erbium monosulfide–aluminum phosphide (001) interface
functional: ML-r2SCAN with HSE06 band edges
remark: this method failed a lab check; 4f levels left out
Schottky barrier Φn: 0.67 eV

AlZnFeCo in F4̄3m
functional: ML-r2SCAN
bulk modulus B0: 133 GPa

amorphous Si33Ge16Se51
functional: an ML model of a learned potential
mass density: 3.56 g/cm^3

VAlMgO₄ in P4₁22
functional: ML-r2SCAN+rVV10
predicted band gap: 0.84 eV